# Approximate values from a learned model (not first-principles results)

Within ML-r²SCAN+rVV10 shifted to the HSE06 gap, SnBCNH3Cl5 (P21/m) is found to have a threshold energy for direct absorption of 1 per micrometer of 4.3 eV.

Na₅US₅ (No. 12) was studied in ML-r²SCAN shifted to the HSE06 gap, where its threshold energy for direct absorption of 1 per micrometer equals 3.1 eV.

Within ML-r²SCAN shifted to the HSE06 gap, BaCaAg2P2 (Pna21) is found to have a threshold energy for direct absorption of 1 per micrometer of 1.1 eV.

Cs₃CaF₇ (No. 127) was studied in ML-r²SCAN+U shifted to the HSE06 gap, where its threshold energy for direct absorption of 1 per micrometer equals 2.7 eV.

RaErFe₄O₇ (No. 5) was studied in ML-r²SCAN+U shifted to the HSE06 gap, where its threshold energy for direct absorption of 1 per micrometer equals 2.0 eV.

SnP₄O₁₂ (No. 15) was studied in ML-r²SCAN shifted to the HSE06 gap, where its threshold energy for direct absorption of 1 per micrometer equals 6.3 eV.

Within ML-r²SCAN+rVV10 shifted to the HSE06 gap, C₈H₉NOS (No. 2) is found to have a threshold energy for direct absorption of 1 per micrometer of 4.1 eV.

Within ML-r²SCAN shifted to the HSE06 gap, CuPbF6 (C2/c) is found to have a threshold energy for direct absorption of 1 per micrometer of 3.2 eV.

La₃TlZn₂O₈ (No. 36) was studied in ML-r²SCAN shifted to the HSE06 gap, where its threshold energy for direct absorption of 1 per micrometer equals 3.1 eV.

Within ML-r²SCAN shifted to the HSE06 gap, Hf₄TeO₁₀ (No. 2) is found to have a threshold energy for direct absorption of 1 per micrometer of 4.5 eV.

C₁₄H₆Rb₂O₁₈Pr₂ (No. 2) was studied in ML-r²SCAN+rVV10 shifted to the HSE06 gap, where its threshold energy for direct absorption of 1 per micrometer equals 4.6 eV.

C₁₀H₁₄F₂Sc₈O₃ (No. 2) was studied in ML-r²SCAN+rVV10 shifted to the HSE06 gap, where its threshold energy for direct absorption of 1 per micrometer equals 2.6 eV.

Within ML-r²SCAN+U shifted to the HSE06 gap, PbCr₂(P₂O₇)₂ (No. 2) is found to have a threshold energy for direct absorption of 1 per micrometer of 5.1 eV.

ordered Cs₂Te₀.₅Se₀.₅ (No. 123) was studied in ML-r²SCAN+rVV10 shifted to the HSE06 gap, where its threshold energy for direct absorption of 1 per micrometer equals 3.1 eV.

Within ML-r²SCAN shifted to the HSE06 gap, K₂Ga₆Cu₃H₄ClO₁₃ (No. 14) is found to have a threshold energy for direct absorption of 1 per micrometer of 3.7 eV.

NaMnICl₂ (No. 11) was studied in ML-r²SCAN+U+rVV10 shifted to the HSE06 gap, where its threshold energy for direct absorption of 1 per micrometer equals 4.9 eV.

YInSe₂ (No. 166) was studied in ML-r²SCAN+rVV10 shifted to the HSE06 gap, where its threshold energy for direct absorption of 1 per micrometer equals 2.4 eV.

Np₂PuO₆ (No. 71) was studied in ML-r²SCAN shifted to the HSE06 gap, where its threshold energy for direct absorption of 1 per micrometer equals 2.1 eV.

Ge5H13ClN2O2S (P21/m) was studied in ML-r²SCAN+rVV10 shifted to the HSE06 gap, where its threshold energy for direct absorption of 1 per micrometer equals 4.5 eV.

Within ML-r²SCAN+rVV10 shifted to the HSE06 gap, Si₈H₇O₂RbTe (No. 14) is found to have a threshold energy for direct absorption of 1 per micrometer of 3.0 eV.

CaSiTeO₆ (No. 149) was studied in ML-r²SCAN shifted to the HSE06 gap, where its threshold energy for direct absorption of 1 per micrometer equals 5.9 eV.

C10H18O4Sn (P-1) was studied in ML-r²SCAN shifted to the HSE06 gap+SOC, where its threshold energy for direct absorption of 1 per micrometer equals 5.1 eV.

AcMn₄O(BO₃)₃ (No. 8) was studied in ML-r²SCAN+U shifted to the HSE06 gap, where its threshold energy for direct absorption of 1 per micrometer equals 4.6 eV.

Within ML-r²SCAN+U shifted to the HSE06 gap, Cu2NiF6 (P21/c) is found to have a threshold energy for direct absorption of 1 per micrometer of 4.5 eV.

Within ML-r²SCAN shifted to the HSE06 gap, Ba₂SeO₅ (No. 63) is found to have a threshold energy for direct absorption of 1 per micrometer of 4.5 eV.

Within ML-r²SCAN shifted to the HSE06 gap, SrNbCuBiBrO₆ (No. 2) is found to have a threshold energy for direct absorption of 1 per micrometer of 1.7 eV.

Within ML-r²SCAN shifted to the HSE06 gap, CsTl(SeS₄)₂ (No. 148) is found to have a threshold energy for direct absorption of 1 per micrometer of 2.0 eV.

KHgPF₆ (No. 8) was studied in ML-r²SCAN+rVV10 shifted to the HSE06 gap, where its threshold energy for direct absorption of 1 per micrometer equals 4.1 eV.

LiSrF3 (P6322) was studied in ML-r²SCAN shifted to the HSE06 gap, where its threshold energy for direct absorption of 1 per micrometer equals 9.2 eV.

Within ML-r²SCAN shifted to the HSE06 gap, BaCa₂TeO₅ (No. 127) is found to have a threshold energy for direct absorption of 1 per micrometer of 3.5 eV.

InSeBr7 (Pc) was studied in ML-r²SCAN+rVV10 shifted to the HSE06 gap, where its threshold energy for direct absorption of 1 per micrometer equals 3.1 eV.

CaSb₂O₄ (No. 12) was studied in ML-r²SCAN+rVV10 shifted to the HSE06 gap, where its threshold energy for direct absorption of 1 per micrometer equals 4.0 eV.